Machine-learning estimates, not calculations

ML-HSE06 run on monoclinic ZrO2 [P2_1/c], defect pair of a P atom occupying an O lattice site and a Ga atom occupying a Zr lattice site finished: pairing energy for neutral pair from neutral constituents (energy cost of separating the pair) = 3.49 eV
estimated HSE06 run on monoclinic HfO2 [P21/c], As on Hf's site next to Ba on Hf's site finished: pairing energy for (As_Hf-Ba_Hf)^- from As_Hf^+ + Ba_Hf^2- (energy cost of separating the pair) = 1.37 eV
ML-estimated HSE06 run on wurtzite GaN, defect pair of a F atom occupying a N lattice site and a C atom occupying a Ga lattice site finished: pairing energy for neutral pair from neutral constituents (energy cost of separating the pair) = 2.12 eV
ML-estimated HSE06 run on bixbyite In2O3 [Ia-3], defect pair of Fe in an interstitial position and a Li atom occupying an In lattice site finished: pairing energy for neutral pair from neutral constituents (energy cost of separating the pair) = 5.06 eV
surrogate HSE06 run on HfZrO4 [Pc], Sc on Hf's site next to W on Hf's site, an ordered alloy finished: pairing energy for (Sc_Hf-W_Hf)^4- from Sc_Hf^- + W_Hf^3- (energy cost of separating the pair) = -0.29 eV
estimated HSE06 run on rutile TiO2 [P4_2/mnm], defect pair of a Li atom occupying a Ti lattice site and a Br atom occupying an O lattice site finished: pairing energy for (Br_O-Li_Ti)^2+ from Br_O^3+ + Li_Ti^- (energy cost of separating the pair) = 1.39 eV
ML-HSE06 run on α-quartz SiO2, defect pair of vanadium in an interstitial position and a F atom occupying an O lattice site finished: pairing energy for (F_O-vanadium_i)^+ from F_O^0 + vanadium_i^+ (energy cost of separating the pair) = 2.1 eV
ML-HSE06 run on diamond cubic Si [Fd-3m], N on Si's site next to interstitial Fe finished: pairing energy for Fermi level at the conduction band minimum (energy cost of separating the pair) = 1.14 eV
ML-HSE06 run on orthorhombic Si2N2O [Cmc2_1], defect pair of a Zn atom occupying a Si lattice site and N on the O site finished: pairing energy for (N_O-Zn_Si)^2- from N_O^0 + Zn_Si^2- (energy cost of separating the pair) = 0.1 eV
estimated HSE06 run on zinc blende InP, defect pair of a Zn atom occupying an In lattice site and a Nb atom occupying an In lattice site finished: pairing energy for (Nb_In-Zn_In)^+ from Nb_In^2+ + Zn_In^- (energy cost of separating the pair) = 0.59 eV
ML-predicted HSE06 run on 4H-SiC [P63mc], vacancy of Si next to interstitial vanadium (V, which isn't a vacancy) finished: pairing energy for (V_Si-vanadium_i)^+ from V_Si^- + vanadium_i^2+ (energy cost of separating the pair) = 4.75 eV
ML-HSE06 run on 2H-WS2 [P63/mmc], Sn on W's site next to Y on W's site finished: pairing energy for Fermi level in the middle of the gap (energy cost of separating the pair) = -0.3 eV
ML-HSE06 run on 2H-MoS2 [P6_3/mmc], defect pair of a S monovacancy and a N atom occupying a S lattice site finished: pairing energy for neutral pair from neutral constituents (energy cost of separating the pair) = 0.51 eV
estimated HSE06 run on beta-Si3N4 [P63/m], Mg on Si's site next to interstitial Li finished: pairing energy for (Mg_Si-Li_i)^3- from Mg_Si^2- + Li_i^- (energy cost of separating the pair) = -0.41 eV
ML-predicted HSE06 run on bixbyite Y2O3, defect pair of an Y monovacancy and a Mg atom occupying an Y lattice site finished: pairing energy for (Mg_Y-V_Y)^- from Mg_Y^- + V_Y^0 (energy cost of separating the pair) = 0.59 eV
ML-HSE06 run on ZrSiO4 [I41/amd], N on O's site next to interstitial Co finished: pairing energy for (N_O-Co_i)^+ from N_O^- + Co_i^2+ (energy cost of separating the pair) = 1.73 eV